Estimates for ideal, clean interfaces

P63/mmc Re(10-10) on Pa-3 PdSb2(111) by ML-r²SCAN+rVV10 -> work of separation (WoS) 2.89 J/m^2
YGe₃ (010) on top of ScAl₃ (100) by ML-r²SCAN+rVV10 -> work of separation (WoS) 2.72 J/m^2
TaC (100) on top of VTc (111) by ML-r²SCAN+rVV10 -> work of separation (WoS) 3.2 J/m^2
PrH₂ (111) on top of Ni₃Si (110) by ML-r²SCAN+rVV10 -> work of separation (WoS) 3.1 J/m^2
HfRu (110) on top of SrHfO₃ (001) by ML-r²SCAN+rVV10 (remark: this method failed a lab check: work of separation) -> work of separation (WoS) 2.43 J/m^2
KBr (100) on top of Y₂GeO₅ (101̄) by ML-r²SCAN+rVV10 -> work of separation (WoS) 0.7 J/m^2
Ag (111) on top of LaRu₂ (110) by ML-r²SCAN+rVV10 -> work of separation (WoS) 2.36 J/m^2
hexagonal C (0001) on top of SrTl (111) by ML-r²SCAN+rVV10 -> work of separation (WoS) 0.69 J/m^2
R-3m KLuS2(10-14) on R-3 BiI3(01-12) by ML-r²SCAN+rVV10 -> work of separation (WoS) 0.48 J/m^2
LiTaO₃ (101̄0) (lithium niobate structure) with an Ir (111) overlayer by ML-r²SCAN+rVV10 (remark: this method failed a lab check: a work of adhesion's change between two substrates) -> interfacial cleavage energy 1.4 J/m^2
ScTaO₄ (010) on top of Si₂N₂O (110) by ML-r²SCAN+rVV10 -> work of separation (WoS) 2.65 J/m^2
CoSi₂ (110) on top of Sr₃BiN (110) by ML-r²SCAN+rVV10 (remark: this method failed a lab check: work of separation) -> work of separation (WoS) 1.36 J/m^2
PtTe₂ (0001) on top of BaCO₃ (100) by ML-r²SCAN+rVV10 (remark: this method failed a lab check: work of separation) -> work of separation (WoS) 0.29 J/m^2
Sm (0001) on top of ThNi₂ (0001) by ML-r²SCAN+rVV10 -> work of separation (WoS) 3.28 J/m^2
P63/mmc Hf(10-10) on Pnma PtSi(101) by ML-r²SCAN+rVV10 -> work of separation (WoS) 4.07 J/m^2
TiAlN₂ (110) [rock salt (100)] on top of SrTiN₂ (001) by ML-r²SCAN+rVV10 (remark: this method failed a lab check: work of separation) -> work of separation (WoS) 1.21 J/m^2
Pnma YAlO3(100) on Cmc21 K2S3(100) by ML-r²SCAN+rVV10 -> work of separation (WoS) 0.91 J/m^2
Fm-3m ThP(100) on P63/mmc WSe2(0001) by ML-r²SCAN+rVV10 (remark: this method failed a lab check: work of separation) -> work of separation (WoS) 0.65 J/m^2
CoSi₂ (111) (fluorite structure) with a Tl (0001) overlayer by ML-r²SCAN+rVV10 (remark: this method has passed no lab check, and failed one on pairs that react) -> interfacial cleavage energy 1.5 J/m^2
VTc (110) on top of TiB₂ (0001) by ML-r²SCAN+rVV10 -> work of separation (WoS) 5.85 J/m^2
Sn (100) on top of GaS (0001) by ML-r²SCAN+rVV10 (remark: this method failed a lab check: work of separation) -> work of separation (WoS) 0.31 J/m^2
cubic GaN (100) on top of InGaSb₂ (001) [zincblende (100)] by ML-r²SCAN+rVV10 -> work of separation (WoS) 2.73 J/m^2
P63/m Ti3Se4(11-20) on Cmcm ZrSi2(021) by ML-r²SCAN+rVV10 -> work of separation (WoS) 1.22 J/m^2
P63/mmc Zr(10-10) on C2/c LaNbO4(110) by ML-r²SCAN+rVV10 (remark: this method failed a lab check: work of separation) -> work of separation (WoS) 1.62 J/m^2
P4/nmm TaMoN(001) on I4/mmm Sr2TiO4(001) by ML-r²SCAN+rVV10 (remark: this method failed a lab check: work of separation) -> work of separation (WoS) 0.97 J/m^2
SrO-terminated SrTiO₃ (001) (cubic perovskite structure) with a Zn (0001) overlayer by ML-r²SCAN+rVV10 (remark: this method failed a lab check: a work of adhesion's change between two substrates) -> interfacial cleavage energy 0.66 J/m^2
TiC (110) (rock salt structure) with a Fe (110) overlayer by ML-r²SCAN+rVV10 (remark: this method has passed no lab check, and failed one on pairs that react) -> interfacial cleavage energy 4.68 J/m^2
Si-terminated La₂SiO₅ (010) (X1 oxyorthosilicate structure) with a Mo (110) overlayer by ML-r²SCAN+rVV10 (remark: this method failed a lab check: a work of adhesion's change between two substrates) -> interfacial cleavage energy 1.35 J/m^2
Sb (0001) on top of LiZn (111) by ML-r²SCAN+rVV10 -> work of separation (WoS) 1.03 J/m^2
YB₂ (101̄1) on top of BaAg₂ (011) by ML-r²SCAN+rVV10 -> work of separation (WoS) 1.4 J/m^2
Tm₂O₂S (0001) on top of WS₂ (0001) by ML-r²SCAN+rVV10 -> work of separation (WoS) 0.36 J/m^2
Pm-3m FeCo(110) on I41/amd Mo2N(100) by ML-r²SCAN+rVV10 -> work of separation (WoS) 3.87 J/m^2